Predictions of a model fitted to DFT for known or invented materials (not simulated directly):

Task: estimate the ML-HSE06 on a learned potential's paths result for Cd interstitial migration in CdS (space group F-43m, No. 216) (ion charge: 2, path: the easiest).
Answer: barrier height for migration 0.62 eV

Q: What does ML-r²SCAN on a learned potential's paths give for Tc interstitial migration in PRuTc (space group Pnma, No. 62) (path: the easiest)?
A: The barrier height for migration is 0.94 eV.

Task: estimate the ML-r²SCAN+U on a learned potential's paths result for O migration by the interstitial mechanism in Cu2OsO4 (space group I41/amd) (charge: -2, path: the easiest).
Answer: barrier height for migration 0.94 eV

Task: estimate the ML-r²SCAN on a learned potential's paths result for S interstitial migration in S4SiY5 (space group I4/m, No. 87) (path: the easiest).
Answer: barrier height for migration 0.77 eV

Task: estimate the ML-r²SCAN on a learned potential's paths result for Cs vacancy (V_Cs) diffusion in Al6CsN5O2 (space group I-42m, No. 121) (ion charge: 3, path: the easiest).
Answer: barrier height for migration 0.98 eV

Q: What does ML-r²SCAN+U on a learned potential's paths give for Ba vacancy (V_Ba) diffusion in BaMgO2 (space group Cmcm, No. 63) (ion charge: 2, path: the easiest)?
A: The barrier height for migration is 1.85 eV.

Task: estimate the ML-r²SCAN on a learned potential's paths result for Mg vacancy (V_Mg) diffusion in As5MgP (space group P4/mmm, No. 123) (path: the easiest).
Answer: barrier height for migration 1.26 eV

Q: What does ML-HSE06 on a learned potential's paths give for Si vacancy (V_Si) diffusion in Ho2O4SeSi (space group Pbcm, No. 57) (ion charge: 3, path: the easiest)?
A: The barrier height for migration is 2.98 eV.